Estimates, from a fitted model

ML-estimated band-gap energy [eV]
HfP2Se6 is 1.76
FeAgS0.3O1.7 (I-42d, #122) is 1.42
AlReO4 is 0.80
Rb0.8Cs0.2HgPS3 is 2.80
Sn3SO6 is 3.07
CuV2O2.4S3.6 (C2/m, #12) is 0.69
CsGd0.1Y0.9HgSe3 is 2.47
Ag2ZnGeSe4 is 1.61